Machine-learning estimates for possibly hypothetical materials (not first-principles results).

Calculations on the (112) surface of NiSi2 in Immm with ML-r2SCAN meta-GGA yield a work function of 4.74 eV. With ML-r2SCAN+rVV10, we obtain for the Ag3Te2(01-18) surface in R-3m, #166 a work function of 5.05 eV. Calculations on the (112) surface of ThBi4 in I4/mmm with ML-r2SCAN meta-GGA yield a work function of 3.94 eV. Calculations on the YCoC(2 1 4) surface in P4/mmm, #123 with ML-r2SCAN meta-GGA yield a work function of 3.16 eV.